Properties predicted by machine learning for possibly hypothetical materials:

Compound & Theory & Remark & Work of separation [J m-2] \\
\hline
TiRu(100)/Li$_{2}$Te(111) junction, fit 2 & ML-r2SCAN+rVV10 & this method failed a lab check & 1.37 \\